Values estimated by a neural network for known or invented materials (not calculations):

When the AlSb/In$_{0.875}$Ga$_{0.125}$As$_{0.875}$Sb$_{0.125}$ heterojunction, pseudomorphic on InAs(001) is calculated with ML-HSE06 + SOC (remark: this method failed a lab check), the VBO (AlSb relative to In$_{0.875}$Ga$_{0.125}$As$_{0.875}$Sb$_{0.125}$) is 0.09 eV.

When the In$_{0.8125}$Al$_{0.1875}$Sb/InSb heterojunction, pseudomorphic on InAs$_{0.3125}$Sb$_{0.6875}$(001) is calculated with ML-HSE06 + SOC (remark: this method failed a lab check), the VBO (In$_{0.8125}$Al$_{0.1875}$Sb relative to InSb) is -0.13 eV.

When the InAs/Al$_{0.1875}$Ga$_{0.8125}$As$_{0.25}$Sb$_{0.75}$ heterojunction, pseudomorphic on GaSb(001) is calculated with ML-HSE06 + SOC (remark: this method failed a lab check), the VBO (InAs relative to Al$_{0.1875}$Ga$_{0.8125}$As$_{0.25}$Sb$_{0.75}$) is -0.45 eV.

We ran ML-HSE06 + SOC on the ZnSe/Zn$_{0.9375}$Cd$_{0.0625}$Te heterojunction, pseudomorphic on GaAs(001) (remark: this method failed a lab check) and found that its VBO (ZnSe relative to Zn$_{0.9375}$Cd$_{0.0625}$Te) is -1.28 eV.

When the In$_{0.5}$Ga$_{0.5}$As$_{0.75}$Sb$_{0.25}$/In$_{0.5625}$Al$_{0.4375}$P heterojunction, pseudomorphic on InP(001) is calculated with ML-HSE06 + SOC (remark: this method failed a lab check), the VBO (In$_{0.5}$Ga$_{0.5}$As$_{0.75}$Sb$_{0.25}$ relative to In$_{0.5625}$Al$_{0.4375}$P) is 0.85 eV.

We ran ML-HSE06 + SOC on the Si$_{0.1875}$Ge$_{0.8125}$/Si$_{0.96875}$Ge$_{0.03125}$ heterojunction, pseudomorphic on Si$_{0.25}$Ge$_{0.75}$(001) (remark: this method failed a lab check) and found that its VBO (Si$_{0.1875}$Ge$_{0.8125}$ relative to Si$_{0.96875}$Ge$_{0.03125}$) is 0.44 eV.

When the In$_{0.5}$Al$_{0.125}$Ga$_{0.375}$As/In$_{0.3125}$Ga$_{0.6875}$Sb heterojunction, pseudomorphic on AlAs(001) is calculated with ML-HSE06 + SOC (remark: this method failed a lab check), the VBO (In$_{0.5}$Al$_{0.125}$Ga$_{0.375}$As relative to In$_{0.3125}$Ga$_{0.6875}$Sb) is -1.15 eV.

When the InAs$_{0.5}$P$_{0.5}$/In$_{0.5}$Al$_{0.5}$As$_{0.625}$Sb$_{0.375}$ heterojunction, pseudomorphic on InP(001) is calculated with ML-HSE06 + SOC (remark: this method failed a lab check), the VBO (InAs$_{0.5}$P$_{0.5}$ relative to In$_{0.5}$Al$_{0.5}$As$_{0.625}$Sb$_{0.375}$) is -0.40 eV.

We ran ML-HSE06 + SOC on the In$_{0.6875}$Ga$_{0.3125}$As/Al$_{0.75}$Ga$_{0.25}$Sb heterojunction, pseudomorphic on In$_{0.25}$Al$_{0.75}$As(001) (remark: this method failed a lab check) and found that its VBO (In$_{0.6875}$Ga$_{0.3125}$As relative to Al$_{0.75}$Ga$_{0.25}$Sb) is -0.56 eV.

When In0.1875Al0.125Ga0.6875As0.6875P0.3125/Al0.6875Ga0.3125As on GaAs(110) is calculated with ML-HSE06 + SOC (remark: this method failed a lab check), the VBO (In$_{0.1875}$Al$_{0.125}$Ga$_{0.6875}$As$_{0.6875}$P$_{0.3125}$ relative to Al$_{0.6875}$Ga$_{0.3125}$As) is 0.22 eV.

When In0.4375Ga0.5625As/GaAs0.625Sb0.375 on GaAs(001) is calculated with ML-HSE06 + SOC (remark: this method failed a lab check), the VBO (In$_{0.4375}$Ga$_{0.5625}$As relative to GaAs$_{0.625}$Sb$_{0.375}$) is -0.38 eV.

When the In$_{0.0625}$Al$_{0.9375}$As$_{0.6875}$P$_{0.3125}$/Cd$_{0.3125}$Mg$_{0.6875}$S heterojunction, pseudomorphic on GaAs(001) is calculated with ML-HSE06 + SOC (remark: this method failed a lab check), the VBO (In$_{0.0625}$Al$_{0.9375}$As$_{0.6875}$P$_{0.3125}$ relative to Cd$_{0.3125}$Mg$_{0.6875}$S) is 1.69 eV.

When Hg0.3125Zn0.4375Cd0.25Se0.625Te0.375/GaAs0.1875Sb0.8125 on In0.41Al0.59As(110) is calculated with ML-HSE06 + SOC (remark: this method failed a lab check), the VBO (Hg$_{0.3125}$Zn$_{0.4375}$Cd$_{0.25}$Se$_{0.625}$Te$_{0.375}$ relative to GaAs$_{0.1875}$Sb$_{0.8125}$) is -0.78 eV.

We ran ML-HSE06 + SOC on the InAs$_{0.625}$P$_{0.375}$/GaSb heterojunction, pseudomorphic on Al$_{0.875}$Ga$_{0.125}$Sb(001) (remark: this method failed a lab check) and found that its VBO (InAs$_{0.625}$P$_{0.375}$ relative to GaSb) is -0.60 eV.

We ran ML-HSE06 + SOC on In0.5625Al0.25Ga0.1875As/In0.4375Al0.1875Ga0.375As0.875Sb0.125 on GaAs(110) (remark: this method failed a lab check) and found that its VBO (In$_{0.5625}$Al$_{0.25}$Ga$_{0.1875}$As relative to In$_{0.4375}$Al$_{0.1875}$Ga$_{0.375}$As$_{0.875}$Sb$_{0.125}$) is -0.22 eV.

We ran ML-HSE06 + SOC on the GaSb/In$_{0.375}$Ga$_{0.625}$P heterojunction, pseudomorphic on GaSb(001) (remark: this method failed a lab check) and found that its VBO (GaSb relative to In$_{0.375}$Ga$_{0.625}$P) is 0.55 eV.

We ran ML-HSE06 + SOC on Al0.1875Ga0.8125As/In0.625Al0.3125Ga0.0625P on AlAs0.25P0.75(001) (remark: this method failed a lab check) and found that its VBO (Al$_{0.1875}$Ga$_{0.8125}$As relative to In$_{0.625}$Al$_{0.3125}$Ga$_{0.0625}$P) is 0.50 eV.

We ran ML-HSE06 + SOC on the In$_{0.5625}$Ga$_{0.4375}$As/Al$_{0.5}$Ga$_{0.5}$As$_{0.25}$Sb$_{0.75}$ heterojunction, pseudomorphic on GaAs(110) (remark: this method failed a lab check) and found that its VBO (In$_{0.5625}$Ga$_{0.4375}$As relative to Al$_{0.5}$Ga$_{0.5}$As$_{0.25}$Sb$_{0.75}$) is -0.49 eV.

We ran ML-HSE06 + SOC on In0.1875Al0.125Ga0.6875As0.875P0.125/In0.125Al0.375Ga0.5As0.625Sb0.375 on In0.5625Al0.4375P(110) (remark: this method failed a lab check) and found that its VBO (In$_{0.1875}$Al$_{0.125}$Ga$_{0.6875}$As$_{0.875}$P$_{0.125}$ relative to In$_{0.125}$Al$_{0.375}$Ga$_{0.5}$As$_{0.625}$Sb$_{0.375}$) is -0.51 eV.

We ran ML-HSE06 + SOC on the Zn$_{0.1875}$Cd$_{0.8125}$Se/CdS$_{0.5}$Se$_{0.5}$ heterojunction, pseudomorphic on InP(001) (remark: this method failed a lab check) and found that its VBO (Zn$_{0.1875}$Cd$_{0.8125}$Se relative to CdS$_{0.5}$Se$_{0.5}$) is 0.25 eV.

When the In$_{0.1875}$Al$_{0.8125}$As/Al$_{0.40625}$Ge$_{0.59375}$ heterojunction, pseudomorphic on GaAs(001) is calculated with ML-HSE06 + SOC (remark: this method failed a lab check), the VBO (In$_{0.1875}$Al$_{0.8125}$As relative to Al$_{0.40625}$Ge$_{0.59375}$) is -0.52 eV.

When the Si/Si$_{0.96875}$Ge$_{0.03125}$ heterojunction, pseudomorphic on Ge(001) is calculated with ML-HSE06 + SOC (remark: this method failed a lab check), the VBO (Si relative to Si$_{0.96875}$Ge$_{0.03125}$) is -0.02 eV.

We ran ML-HSE06 + SOC on the CdS/Zn$_{0.6875}$Cd$_{0.3125}$S heterojunction, pseudomorphic on ZnTe(001) (remark: this method failed a lab check) and found that its VBO (CdS relative to Zn$_{0.6875}$Cd$_{0.3125}$S) is -0.27 eV.

When the AlAs$_{0.875}$P$_{0.125}$/Al$_{0.125}$Ga$_{0.875}$As$_{0.5625}$Sb$_{0.4375}$ heterojunction, pseudomorphic on Ge(110) is calculated with ML-HSE06 + SOC (remark: this method failed a lab check), the VBO (AlAs$_{0.875}$P$_{0.125}$ relative to Al$_{0.125}$Ga$_{0.875}$As$_{0.5625}$Sb$_{0.4375}$) is -1.22 eV.

When InAs0.3125P0.6875/Al0.0625Ga0.9375As on In0.25Ga0.75As(001) is calculated with ML-HSE06 + SOC (remark: this method failed a lab check), the VBO (InAs$_{0.3125}$P$_{0.6875}$ relative to Al$_{0.0625}$Ga$_{0.9375}$As) is -0.16 eV.

When the MgS$_{0.125}$Se$_{0.875}$/InP heterojunction, pseudomorphic on In$_{0.375}$Al$_{0.625}$As(001) is calculated with ML-HSE06 + SOC (remark: this method failed a lab check), the VBO (MgS$_{0.125}$Se$_{0.875}$ relative to InP) is -1.42 eV.

We ran ML-HSE06 + SOC on the Cd$_{0.625}$Mg$_{0.375}$Se/Al$_{0.1875}$Ga$_{0.8125}$As$_{0.125}$Sb$_{0.875}$ heterojunction, pseudomorphic on InP(001) (remark: this method failed a lab check) and found that its VBO (Cd$_{0.625}$Mg$_{0.375}$Se relative to Al$_{0.1875}$Ga$_{0.8125}$As$_{0.125}$Sb$_{0.875}$) is -1.79 eV.

When the Al$_{0.25}$Ga$_{0.75}$P/In$_{0.125}$Al$_{0.125}$Ga$_{0.75}$P heterojunction, pseudomorphic on GaAs(001) is calculated with ML-HSE06 + SOC (remark: this method failed a lab check), the VBO (Al$_{0.25}$Ga$_{0.75}$P relative to In$_{0.125}$Al$_{0.125}$Ga$_{0.75}$P) is -0.03 eV.

When the In$_{0.9375}$Ga$_{0.0625}$As$_{0.75}$P$_{0.25}$/AlAs heterojunction, pseudomorphic on InP(001) is calculated with ML-HSE06 + SOC (remark: this method failed a lab check), the VBO (In$_{0.9375}$Ga$_{0.0625}$As$_{0.75}$P$_{0.25}$ relative to AlAs) is 0.39 eV.

When the InSb/In$_{0.0625}$Al$_{0.3125}$Ga$_{0.625}$N heterojunction, pseudomorphic on GaN(10$\bar{1}$0) is calculated with ML-HSE06 + SOC (remark: this method failed a lab check), the VBO (InSb relative to In$_{0.0625}$Al$_{0.3125}$Ga$_{0.625}$N) is 2.35 eV.

When the Mg$_{0.0625}$Zn$_{0.9375}$O/Cd$_{0.25}$Zn$_{0.75}$O heterojunction, pseudomorphic on GaN(0001) is calculated with ML-HSE06 + SOC (remark: this method failed a lab check), the VBO (Mg$_{0.0625}$Zn$_{0.9375}$O relative to Cd$_{0.25}$Zn$_{0.75}$O) is -0.13 eV.

We ran ML-HSE06 + SOC on the In$_{0.5625}$Ga$_{0.4375}$As/ZnS$_{0.125}$Se$_{0.5}$Te$_{0.375}$ heterojunction, pseudomorphic on GaAs(110) (remark: this method failed a lab check) and found that its VBO (In$_{0.5625}$Ga$_{0.4375}$As relative to ZnS$_{0.125}$Se$_{0.5}$Te$_{0.375}$) is 0.60 eV.